Surrogate-model predictions for real and hypothetical materials.

compound & space group & case & method & remark & result \\
\hline
Ba2 O3 Pb1 & Pmn2$_1$ & - & ML-DFT-r2SCAN & - & static dielectric constant 18.0 \\
In2Si2O7 & Fd-3m & interstitial Si & ML-DFT-HSE06 & further charges may be stable & transition level above valence band (+1/0) 3.94 eV \\
Hf2BeSnCS & Cc & - & ML-DFT-PBEsol & - & bulk modulus 124 GPa \\
amorphous Mo87Fe13 & - & - & ML-DFT-r2SCAN & a learned potential made the glass; the modulus is about 15% above a fully relaxed glass's & Young's modulus 163 GPa \\